Within ML-r²SCAN+D4, Zr2Sc9Y (P4/mmm) is found to have a shear modulus of 31.1 GPa.
Within ML-RPBE, the (100) GaTi2Si surface (P4/mmm) is found to have an adsorption energy of H by RPBE of -0.32 eV.
Within ML-r²SCAN+rVV10 with HSE06 band edges, SrF2(111) grown on Cs2P3(111) is found to have a valence offset (film less substrate) of -6.30 eV.
TiN on ZnS(110) was studied in ML-r2SCAN meta-GGA, where its interface energy equals 1.49 J/m².
Within ML-r²SCAN with HSE06 band edges, a Cr(Ca) center in V2PdCaO7 (Imma) (in the growth environment that most promotes this defect) (remark: further charges may be stable) is found to have a formation energy with Fermi level in mid gap of 1.51 eV.
NiCo2Mn3PrAs7 (P2_1/m) was studied in ML-r2SCAN meta-GGA, where its resistivity at 300 K equals 67 μΩ cm.
Ca4Ge6Bi2Te5Se13 (P2/m) was studied in ML-r²SCAN+rVV10, where its shear modulus equals 18.2 GPa.
Within ML-DFT (PBEsol), the (100) Hf4ScC6 surface (I4/mmm) is found to have a work function of 4.03 eV.
Within ML-r²SCAN+rVV10, the 1L MoSSe (S side down)/Rh(111) interface is found to have a unrelaxed work of separation of 1.65 J/m².
Within ML-r²SCAN+rVV10, the (111) ordered ZnSb0.5As0.5 surface (P2_1/c) is found to have a surface energy of 0.57 J/m².
Within ML-r2SCAN meta-GGA, the (20-21) Zr8Te surface (P-6m2) is found to have a surface energy of 1.51 J/m².
Within ML-r2SCAN meta-GGA, β-ZrNCl is found to have a bulk modulus of 39.3 GPa.